Estimates, from a fitted model

# ML-estimated electronic permittivity; ML-estimated band gap [eV]
Ge3(YbO3)4 is 3.40 4.19
PrCu2N2 is 9.8 1.16
Cs6EuFe6Te13 is 6.9 0.53
Na2LiAs is 6.5 1.29
orthorhombic Tl2CeAg3O4 (Pnma) is 6.3 1.95
C2N2Ti is 5.9 2.25
Al0.12Ga0.38In0.3B0.2P is 9.2 1.90
CsPdF3 is 3.34 2.75
Ga2Ge2Te4O is 11.2 1.08
ErScO3 is 4.15 5.87
Zn0.8La0.2O is 4.02 3.36
Be3P2 is 8.2 1.56
CAg2F3 is 2.96 3.43
CaTi4Ni3S12 is 13.8 0.36
BiPb7O12 is 6.3 1.96
orthorhombic BO(NO3) (Pcca) is 2.44 4.99